Estimates for ideal, clean interfaces

Calculations on I-4 Cu2ZnGeTe4(100) on Pbca PdSe2(001) with estimated r2SCAN+rVV10 yield an interface separation energy of 0.3 J m-2.
Calculations on P-43m Cu3TaSe4(100) on P21/m ZrSe3(001) with estimated r2SCAN+rVV10 yield an interface separation energy of 0.5 J m-2.
With estimated r2SCAN+rVV10, we obtain for the Ga(111)/YCu5(10-10) interface an interface separation energy of 2.6 J m-2.
With estimated r2SCAN+rVV10, we obtain for the Pt(100)/InN(11-20) interface (remark: this method failed a lab check: work of separation) an interface separation energy of 2.7 J m-2.
With estimated r2SCAN+rVV10, we obtain for Ti(0001)/ReO3(110) (remark: this method has passed no lab check, and failed one on pairs that react) a work of interfacial separation per unit area of 5.2 J m-2.
Calculations on the AlTi4N3(0001)/SnO2(100) interface with estimated r2SCAN+rVV10 (remark: this method failed a lab check: work of separation) yield an interface separation energy of 5.2 J m-2.
Calculations on CuAu(101)/RuB2(110) with estimated r2SCAN+rVV10 (remark: this method has passed no lab check, and failed one on pairs that react) yield a work of interfacial separation per unit area of 2.9 J m-2.
With estimated r2SCAN+rVV10, we obtain for the YZn(100)/Ca2SiO4(100) interface (remark: this method failed a lab check: work of separation) an interface separation energy of 1 J m-2.